# ML estimates

| Compound | Symmetry | Theory | Reflectance (λ = 450 nm) [%] |
|---|---|---|---|
| LiPd3Al4 | P6322 | ML-r2SCAN | 40.0 |
| CaThCo2C2 (calcium thorium cobalt carbide) | P-4m2 | ML-r2SCAN | 44.9 |
| Sc4W | P2/m | ML-r2SCAN | 48.0 |
| SrZn2O (strontium zinc oxide) | Cmcm | ML-r2SCAN | 41.2 |
| Ce-Ga compound Ce2Ga | I4/mmm | ML-r2SCAN+rVV10 | 59.2 |
| LaNi12B6 (lanthanum nickel boride) | R-3m | ML-r2SCAN | 47.3 |
| V-In-Sn compound V6InSn | Pm-3 | ML-r2SCAN | 53.3 |
| Ti2Fe2Co2SnAl | P-4m2 | ML-r2SCAN | 52.0 |
| Ga2Ge2Li3 | C2/m | ML-r2SCAN | 51.3 |
| NbN7 (niobium nitride) | Immm | ML-r2SCAN | 19.9 |
| Pd-Cu-In compound Pd3CuIn2 | Cmmm | ML-r2SCAN | 45.7 |
| La-Hf-Ga compound LaHfGa17 | I23 | ML-r2SCAN | 77.4 |
| Y-In-Al compound YIn2Al | P4/mmm | ML-r2SCAN | 68.8 |
| Mg-Co-Sn compound MgCoSn3 | Cmmm | ML-r2SCAN | 55.3 |
| Y-Mg-Ag compound YMg3Ag2 | P6/mmm | ML-r2SCAN | 55.7 |
| ScPdCr | C2/m | ML-r2SCAN | 46.4 |
| Al4Fe16Sb2Te3Os8 | C2/m | ML-r2SCAN | 49.4 |
| Eu-Pd compound Eu4Pd3 | R-3m | ML-r2SCAN | 43.6 |
| MgMn2CoGe4Ir2 | I-4m2 | ML-r2SCAN | 47.2 |
| Sc-Zr-Pt compound Sc5ZrPt6 | Immm | ML-r2SCAN | 22.0 |
| ScInGa4TePt3 | P21/m | ML-r2SCAN | 51.3 |
| RuSc4Ga | I41/amd | ML-r2SCAN | 48.3 |
| Ba4Y4In3GeIr6Ru2 | Pm | ML-r2SCAN | 48.4 |
| RhBi6 | R-3m | ML-r2SCAN | 65.1 |
| La-Sc-Co-Ru compound La8Sc8Co7Ru | P4/mmm | ML-r2SCAN | 56.5 |
| La19Ge4Ru2Au5 | R-3m | ML-r2SCAN | 49.5 |
| Rh-Hf-In compound Rh2HfIn | I4/mmm | ML-r2SCAN | 44.7 |
| Hf-Ta-Cu compound Hf2TaCu6 | P6/mmm | ML-r2SCAN | 58.1 |
| Fe5NbAl2 | I4/mmm | ML-r2SCAN | 52.8 |
| ordered Sr0.5Ca0.5In2Pd | P3m1 | ML-r2SCAN | 54.2 |
| CaLaZnGe (calcium lanthanum zinc germanide) | F-43m | ML-r2SCAN | 57.8 |
| Mn-Cu-Ag-Au compound Mn2Cu8AgAu | P42/mmc | ML-r2SCAN | 56.2 |